Estimates from a network trained on simulations for materials that may not exist

Crystal  Functional  Remark  Result
TbNiSb(100) grown on indium phosphide (110), lattice match 2  ML-r²SCAN+rVV10 with HSE06 band edges  4f levels left out  hole barrier from TbNiSb into InP 1.0 eV
barium zirconate (100) grown on copper aluminum disulfide (110)  ML-r²SCAN+rVV10 with HSE06 band edges  -  hole barrier from BaZrO3 into CuAlS2 -1.9 eV
R-3m CuGaO2(01-12) on P3121 B2O3(01-11)  ML-r²SCAN+rVV10 with HSE06 band edges  -  hole barrier from CuGaO2 into B2O3 3.4 eV
bismuth oxyiodide (001) grown on zinc diphosphide (001)  ML-r²SCAN+rVV10 with HSE06 band edges  -  hole barrier from BiOI into ZnP2 -1.8 eV